Rough figures, taken from calculations and perturbed at random

approximate HSE06 hybrid DFT predicts that H_i diffusion in hexagonal BN (q=-1) has a 2D migration barrier in the (0 0 1) plane of 0.48 eV. approximate r2SCAN meta-GGA predicts that In_i diffusion in wurtzite AlN (q=+1) (remark: r2SCAN's barrier changed by +0.47 eV from the smaller supercell to the larger, so it may not be converged in the cell's size) has a 2D migration barrier in the (0 0 1) plane of 0.17 eV. approximate r2SCAN meta-GGA gives Be_i diffusion in β-Ga2O3 (q=+2) a migration barrier along [0 1 0] of 1.03 eV. approximate r2SCAN meta-GGA predicts that Bi migration by the vacancy mechanism in C (Fd-3m) (diamond-cubic, on C's site, paired with a vacancy of C, charge -1) (remark: r2SCAN's barrier changed by -0.99 eV from the smaller supercell to the larger, so it may not be converged in the cell's size) has a migration energy (E_m) for three-dimensional transport of 10.76 eV. approximate r2SCAN meta-GGA gives Ge_i diffusion in ordered ferroelectric HfZrO4 (q=+4) a migration barrier along [1 0 0] of 1.56 eV. approximate r2SCAN meta-GGA gives Ru migration by the vacancy mechanism in W (Im-3m) (bcc, on W's site, paired with a vacancy of W) a migration energy (E_m) for three-dimensional transport of 1.76 eV. approximate HSE06 hybrid DFT predicts that Sn_i diffusion in zinc-blende GaSb (q=+2) has a migration energy (E_m) for three-dimensional transport of 1.79 eV. approximate r2SCAN meta-GGA predicts that Ar migration by the interstitial mechanism in LiTaO3 (R3c) (rhombohedral, charge 0) has a migration energy (E_m) for three-dimensional transport of 2.62 eV. approximate r2SCAN meta-GGA predicts that Ru_i diffusion in rutile GeO2 (q=+2) has a migration barrier along [1 0 0] of 2.57 eV. approximate r2SCAN meta-GGA predicts that N migration by the interstitial mechanism in Cu2O (Pn-3m) (cuprite, charge -1) (remark: At the lowest form the closed shell isn't the lowest electronic state; In HSE06 the form with 2 unpaired electrons is 0.26 eV lower, and its own barrier is 1.32 eV) has a migration energy (E_m) for three-dimensional transport of 0.88 eV. approximate r2SCAN meta-GGA predicts that F_i diffusion in fluorite-type NiSi2 has a migration energy (E_m) for three-dimensional transport of 0.92 eV. approximate r2SCAN meta-GGA gives S migration by the interstitial mechanism in CaF2 (Fm-3m) (fluorite-type, charge -2) (remark: r2SCAN's barrier changed by -0.87 eV from the smaller supercell to the larger, so it may not be converged in the cell's size; In r2SCAN a form with the displaced host atom further from the guest, or the host further rearranged, lies up to 0.8 eV below the lowest compact form; The lowest form's or the saddle's largest moves, in the smaller cell and then in HSE06, add up to over 0.8 Å, so HSE06's value is less sure) a 2D migration barrier in the (1 1 1) plane of 0.27 eV. approximate HSE06 hybrid DFT gives diffusion of the C_O-V_O complex in polar orthorhombic HfO2 (q=-2) a migration barrier along [0 0 1] of 2.92 eV. approximate r2SCAN meta-GGA gives W_i diffusion in zinc-blende AlAs (q=0) (remark: At the highest saddle the closed shell isn't the lowest electronic state; If the spin changes on the way, to 2 unpaired electrons, the barrier in r2SCAN could be as low as 2.65 eV) a migration energy (E_m) for three-dimensional transport of 3 eV. approximate r2SCAN meta-GGA predicts that diffusion of the Pd_Cu-V_Cu complex in fcc Cu has a migration energy (E_m) for three-dimensional transport of 0.62 eV. approximate r2SCAN meta-GGA gives Mn migration by the interstitial mechanism in Ge (Fd-3m) (diamond-cubic, charge +1, unpaired electrons: 4) (remark: At the lowest form or the saddle a carrier is only weakly bound, and spreads over much of the supercell) a migration energy (E_m) for three-dimensional transport of 0.08 eV. approximate r2SCAN meta-GGA gives Mn_i diffusion in monoclinic ZrO2 (q=+3, unpaired electrons: 4) a migration barrier along [1 0 1] of 2.66 eV. approximate HSE06 hybrid DFT gives diffusion of the N_O-V_O complex in garnet Y3Al5O12 (q=+1) a migration energy (E_m) for three-dimensional transport of 1.44 eV.